Output of a DFT surrogate for possibly hypothetical materials (not first-principles results)

We ran ML-r²SCAN+rVV10 shifted to the HSE06 gap on Tl2Mn2PtSe4 (space group Fmmm) and found that its theoretical maximum power conversion efficiency of a 0.5 μm thick solar cell from direct absorption is 18 %.

When MgHfN2 (space group R-3m) is calculated with ML-r²SCAN shifted to the HSE06 gap, the theoretical maximum power conversion efficiency of a 0.5 μm thick solar cell from direct absorption is 0 %.

We ran ML-r²SCAN shifted to the HSE06 gap on LaSr2ReN4 (space group Pmn2_1) and found that its theoretical maximum power conversion efficiency of a 0.5 μm thick solar cell from direct absorption is 19 %.

When NH4Al(GeO3)(OH)2 (space group Pnma) is calculated with ML-r²SCAN+rVV10 shifted to the HSE06 gap, the theoretical maximum power conversion efficiency of a 0.5 μm thick solar cell from direct absorption is 0 %.

When CaZrCl6 (space group C2/m) is calculated with ML-r²SCAN+rVV10 shifted to the HSE06 gap, the theoretical maximum power conversion efficiency of a 0.5 μm thick solar cell from direct absorption is 0 %.

We ran ML-r²SCAN shifted to the HSE06 gap on NdSO4F (space group C2/m) and found that its theoretical maximum power conversion efficiency of a 0.5 μm thick solar cell from direct absorption is 0 %.

When AgBiOS (space group Pca2_1) is calculated with ML-r²SCAN shifted to the HSE06 gap + spin-orbit coupling, the theoretical maximum power conversion efficiency of a 0.5 μm thick solar cell from direct absorption is 24 %.

We ran ML-r²SCAN shifted to the HSE06 gap on Li4TiCdWO8 (space group Pm) and found that its theoretical maximum power conversion efficiency of a 0.5 μm thick solar cell from direct absorption is 0 %.

We ran ML-r²SCAN+rVV10 shifted to the HSE06 gap on Sr6P2NF3 (space group C2/m) and found that its theoretical maximum power conversion efficiency of a 0.5 μm thick solar cell from direct absorption is 17 %.

When Cs5AgBi2 (space group R-3m) is calculated with ML-r²SCAN+rVV10 shifted to the HSE06 gap, the theoretical maximum power conversion efficiency of a 0.5 μm thick solar cell from direct absorption is 19 %.

We ran ML-r²SCAN+rVV10 shifted to the HSE06 gap on V4Ga3Co3SiSe11 (space group Pm) and found that its theoretical maximum power conversion efficiency of a 0.5 μm thick solar cell from direct absorption is 27 %.

When yttrium disulfide (space group C2) is calculated with ML-r²SCAN+rVV10 shifted to the HSE06 gap, the theoretical maximum power conversion efficiency of a 0.5 μm thick solar cell from direct absorption is 6 %.

When Rb2ZnSe2 (space group Ibam) is calculated with ML-r²SCAN+rVV10 shifted to the HSE06 gap, the theoretical maximum power conversion efficiency of a 0.5 μm thick solar cell from direct absorption is 2 %.

When K13Ta2In6As10 (space group P-1) is calculated with ML-r²SCAN+rVV10 shifted to the HSE06 gap, the theoretical maximum power conversion efficiency of a 0.5 μm thick solar cell from direct absorption is 20 %.

When CaGeF6 (space group C2/m) is calculated with ML-r²SCAN shifted to the HSE06 gap, the theoretical maximum power conversion efficiency of a 0.5 μm thick solar cell from direct absorption is 0 %.

When Fe4(MnO4)3 (space group C2/c) is calculated with ML-r²SCAN+U shifted to the HSE06 gap, the theoretical maximum power conversion efficiency of a 0.5 μm thick solar cell from direct absorption is 10 %.

We ran ML-r²SCAN shifted to the HSE06 gap on YAsON2 (space group P1) and found that its theoretical maximum power conversion efficiency of a 0.5 μm thick solar cell from direct absorption is 0 %.

When Cs3InTeBr6Cl2 (space group C2/c) is calculated with ML-r²SCAN+rVV10 shifted to the HSE06 gap, the theoretical maximum power conversion efficiency of a 0.5 μm thick solar cell from direct absorption is 8 %.

When CdZnTeSe (space group Cc) is calculated with ML-r²SCAN+rVV10 shifted to the HSE06 gap, the theoretical maximum power conversion efficiency of a 0.5 μm thick solar cell from direct absorption is 25 %.

We ran ML-r²SCAN+rVV10 shifted to the HSE06 gap on Ti6H12O4S (space group P2_1) and found that its theoretical maximum power conversion efficiency of a 0.5 μm thick solar cell from direct absorption is 25 %.

We ran ML-r²SCAN shifted to the HSE06 gap on Na2RaSc2O6 (space group C2/m) and found that its theoretical maximum power conversion efficiency of a 0.5 μm thick solar cell from direct absorption is 0 %.

When SrUNiS4 (space group P-1) is calculated with ML-r²SCAN shifted to the HSE06 gap, the theoretical maximum power conversion efficiency of a 0.5 μm thick solar cell from direct absorption is 29 %.

We ran ML-r²SCAN+rVV10 shifted to the HSE06 gap on PbYInI6 (space group P-31c) and found that its theoretical maximum power conversion efficiency of a 0.5 μm thick solar cell from direct absorption is 3 %.

We ran ML-r²SCAN+U shifted to the HSE06 gap on NiMoO(PO4)2 (space group Pnma) and found that its theoretical maximum power conversion efficiency of a 0.5 μm thick solar cell from direct absorption is 6 %.

When Ni2CoTeO6 (space group R3) is calculated with ML-r²SCAN+U shifted to the HSE06 gap, the theoretical maximum power conversion efficiency of a 0.5 μm thick solar cell from direct absorption is 1 %.

When RaSr2As2 (space group P-3m1) is calculated with ML-r²SCAN+rVV10 shifted to the HSE06 gap, the theoretical maximum power conversion efficiency of a 0.5 μm thick solar cell from direct absorption is 18 %.

We ran ML-r²SCAN+U shifted to the HSE06 gap on Zn3Al4Cr2O12 (space group C2/m) and found that its theoretical maximum power conversion efficiency of a 0.5 μm thick solar cell from direct absorption is 0 %.

When Sr2CaSbN (space group Imma) is calculated with ML-r²SCAN+rVV10 shifted to the HSE06 gap, the theoretical maximum power conversion efficiency of a 0.5 μm thick solar cell from direct absorption is 25 %.

We ran ML-r²SCAN+rVV10 shifted to the HSE06 gap on C31H34Nb3O6Sb3 (space group P1) and found that its theoretical maximum power conversion efficiency of a 0.5 μm thick solar cell from direct absorption is 2 %.

When Ca2IrTaO6 (space group P2_1/c) is calculated with ML-r²SCAN shifted to the HSE06 gap, the theoretical maximum power conversion efficiency of a 0.5 μm thick solar cell from direct absorption is 2 %.

We ran ML-r²SCAN shifted to the HSE06 gap on BiZnPO (space group R-3m) and found that its theoretical maximum power conversion efficiency of a 0.5 μm thick solar cell from direct absorption is 16 %.

When KTiIO6 (space group P312) is calculated with ML-r²SCAN shifted to the HSE06 gap, the theoretical maximum power conversion efficiency of a 0.5 μm thick solar cell from direct absorption is 0 %.